## Ni(001) on Ta2O5(111) (B-type pentoxide structure)
ML-r2SCAN+rVV10 with HSE06 band edges results
n-SBH: 1.11 eV

## amorphous Si54Al46 oxynitride with 38% N
ML-r2SCAN results
remark: a learned potential made the glass
ε(0): 7.7

## Sr2FeVO6 (P4/mmm)
ML-r2SCAN+U results
remark: without LO-TO splitting
top zone-centre optical mode: 760 cm-1

## CdIn3As3S13 (P-1)
ML-r2SCAN+rVV10 results
direction-averaged coefficient of linear thermal expansion (CLTE) at 300 K: 12.8 ×10⁻⁶ K⁻¹

## Hg in Ir at 600 K
ML-r2SCAN results
grain boundary segregation free energy: -0.99 eV

## β-Ga2O3(010) with a LaIr5 overlayer
ML-r2SCAN with HSE06 band edges results
remark: this method failed a lab check
n-SBH: 0.55 eV

## melt-quenched amorphous Si0.94Mg0.06O1.64N0.2
ML-r2SCAN with HSE06's shift results
remark: a learned potential made the glass; this method failed a lab check
estimated Tauc-plot optical bandgap: 6.38 eV

## Os dissolved in Au at 750 K
ML-r2SCAN results
grain boundary segregation free energy: -0.10 eV

## melt-quenched amorphous HfO2-Ta2O5-La2O3 (molar ratio 94.7:4.7:0.5)
ML-r2SCAN with HSE06's shift results
remark: a learned potential made the glass; this method failed a lab check
estimated Tauc-plot optical bandgap: 5.16 eV

## SrTl(110) on Bi2GeTe4(0001)
ML-r2SCAN+rVV10 with HSE06 band edges results
remark: this method failed a lab check
n-SBH: -0.50 eV

## monoclinic GeAsSe (C2/m, no. 12), nitrogen replacing selenium (NSe)
ML-r2SCAN+rVV10 with HSE06 band edges results
remark: further charges may be stable
acceptor ionization energy (-/0): 0.33 eV

## 6H-SiC(0001) with a ZrRu overlayer
ML-r2SCAN with HSE06 band edges results
remark: this method failed a lab check
n-SBH: 1.15 eV

## rhombohedral Al5B6N5O15(11-26) slab (R3, no. 146)
ML-r2SCAN+rVV10 results
ionisation energy: 6.23 eV

## orthorhombic Ba2Co3NiSb4 (Imma, no. 74)
ML-r2SCAN+rVV10 results
bulk modulus K: 62 GPa

## orthorhombic CaYPSe (Pmmn, no. 59), neutral missing selenium atom (VSe), selenium-rich environment
ML-r2SCAN results
E_f: 4.72 eV

## tetragonal La3Co2Ge3Rh(100) slab (I4mm, no. 107)
ML-r2SCAN+rVV10 results
surface energy γ: 1.34 J/m²